Within ML-r2SCAN+rVV10, Se$_4$H$_{15}$PO$_{12}$Si$_5$ (P2$_1$, monoclinic) is found to have an enthalpy of formation of -1.40 eV/atom.
GaSbSeS$_2$ (Cmc2$_1$, orthorhombic) was studied in ML-r2SCAN+rVV10 (remark: without LO-TO splitting), where its highest optical phonon frequency at Γ equals 363 cm-1.
GaSbO4 (Pnc2) was studied in ML-r2SCAN+rVV10, averaged at 300 K, where its average hole effective mass equals 2.94 m₀.
R-3c Zr$_3$O(0001) deposited on I-42d MgGeAs$_2$(100) was studied in ML-r2SCAN+rVV10 with HSE06 band edges (remark: this method failed a lab check), where its n-SBH equals 0.76 eV.
Within ML-HSE06+SOC, an In$_{0.125}$Ga$_{0.875}$As$_{0.25}$Sb$_{0.75}$/Al$_{0.75}$In$_{0.25}$As heterostructure on a (001) GaAs substrate (remark: this method failed a lab check) is found to have a valence band lineup (In$_{0.125}$Ga$_{0.875}$As$_{0.25}$Sb$_{0.75}$ measured from In$_{0.25}$Al$_{0.75}$As) of 1.31 eV.
Within ML-r2SCAN+rVV10, melt-quenched amorphous (TiO$_2$)$_{0.693}$(Al$_2$O$_3$)$_{0.19}$(La$_2$O$_3$)$_{0.118}$ (remark: a learned potential made the glass) is found to have an energy of formation of -3.41 eV/atom.
An isolated Mn impurity in fcc zinc was studied in ML-DFT-r2SCAN, where its dissolution energy from the elemental solute equals -0.03 eV.
Within ML-r2SCAN with HSE06's shift, melt-quenched amorphous Ge$_{57}$Sb$_{15}$Se$_{28}$ (remark: a learned potential made the glass; this method failed a lab check) is found to have a predicted band gap energy by the Tauc method of 0.41 eV.
amorphous Hf82Si11Ag7 oxide was studied in ML-r2SCAN+rVV10 (remark: a learned potential made the glass), where its energy of formation equals -3.53 eV/atom.
Within ML-r2SCAN with HSE06 band edges, a RhTe/AlN(10-10) Schottky junction (remark: this method failed a lab check) is found to have an n-SBH of 3.13 eV.
Within ML-DFT-r2SCAN, the CaAuZn (10-10) surface (P6$_3$/mmc, hexagonal) is found to have a work function φ of 3.55 eV.
A native N interstitial in Hf$_2$ON$_2$ (I4/mmm, tetragonal) was studied in ML-DFT-HSE06 (remark: further charges may be stable), where its charge-state transition level (0/-1) referenced to the VBM equals 1.51 eV.